Within ML-r2SCAN meta-GGA, Ca2AgLaTe4 (R3c, no. 161) is found to have a valence-band separation E_v1 − E_v2 of 0.014 eV.
Ge2(OH)2BrCl (Cm, no. 8) was studied in ML-r2SCAN meta-GGA, where its valence-band separation E_v1 − E_v2 equals 0.293 eV.
GaBaF4 (I-42m, no. 121) was studied in ML-r2SCAN meta-GGA, where its valence-band separation E_v1 − E_v2 equals 2.263 eV.
C10H14CoN8O2 (C2/m) was studied in ML-r²SCAN+rVV10, where its valence-band separation E_v1 − E_v2 equals 0.041 eV.
Within ML-r²SCAN+rVV10, CsNbSeBr4 (C2) is found to have a valence-band separation E_v1 − E_v2 of 0.037 eV.
NaAl(NH2)4 (P21/c, no. 14) was studied in ML-r²SCAN+rVV10, where its valence-band separation E_v1 − E_v2 equals 0.002 eV.
Within ML-r²SCAN+rVV10, K2Rb2CdP2 (R-3m, no. 166) is found to have a valence-band separation E_v1 − E_v2 of 0.069 eV.
Within ML-r²SCAN+rVV10, KInSiSe2S (C2/m, no. 12) is found to have a valence-band separation E_v1 − E_v2 of 0.249 eV.
Within ML-r²SCAN+rVV10, HNO2 (P4/n, no. 85) is found to have a valence-band separation E_v1 − E_v2 of 0.001 eV.
Within ML-r²SCAN+rVV10, Hf(SO4)2 (C2/m, no. 12) is found to have a valence-band separation E_v1 − E_v2 of 0.020 eV.
Within ML-r²SCAN+rVV10, NH4BeF3 (P21/c, no. 14) is found to have a valence-band separation E_v1 − E_v2 of 0.000 eV.
Within ML-r²SCAN+rVV10, KHg(CN)2Cl·H2O (Pnma, no. 62) is found to have a valence-band separation E_v1 − E_v2 of 0.000 eV.
Within ML-r2SCAN meta-GGA, Rb8In3Sn3Au3 (I-4c2) is found to have a valence-band separation E_v1 − E_v2 of 0.079 eV.
Within ML-r²SCAN+rVV10, Sb10Te3Se2O10 (R-3m) is found to have a valence-band separation E_v1 − E_v2 of 0.057 eV.
Tl2NbOF5 (C2, no. 5) was studied in ML-r2SCAN meta-GGA, where its valence-band separation E_v1 − E_v2 equals 0.232 eV.
Within ML-r²SCAN+rVV10, Cs4CaCl6 (R-3c, no. 167) is found to have a valence-band separation E_v1 − E_v2 of 0.000 eV.
ordered MoCSe0.25S0.75N (P21, no. 4) was studied in ML-r2SCAN meta-GGA, where its valence-band separation E_v1 − E_v2 equals 0.010 eV.
CdGa2SiN4 (R-3, no. 148) was studied in ML-r2SCAN meta-GGA, where its valence-band separation E_v1 − E_v2 equals 0.095 eV.
Sr4LaMg3TiAs7 (C2, no. 5) was studied in ML-r²SCAN+rVV10, where its valence-band separation E_v1 − E_v2 equals 0.064 eV.
Ag2BeGeS4 (I-4, no. 82) was studied in ML-r2SCAN meta-GGA, where its valence-band separation E_v1 − E_v2 equals 0.194 eV.
C5H4AgPrO3 (Pna21, no. 33) was studied in ML-r²SCAN+rVV10, where its valence-band separation E_v1 − E_v2 equals 0.000 eV.
N8H7ClO2 (P21) was studied in ML-r²SCAN+rVV10, where its valence-band separation E_v1 − E_v2 equals 0.001 eV.
BaPb(BO3)2 (R-3, no. 148) was studied in ML-r2SCAN meta-GGA, where its valence-band separation E_v1 − E_v2 equals 0.075 eV.
NaAg2P9O24 (P-6, no. 174) was studied in ML-r2SCAN meta-GGA, where its valence-band separation E_v1 − E_v2 equals 0.001 eV.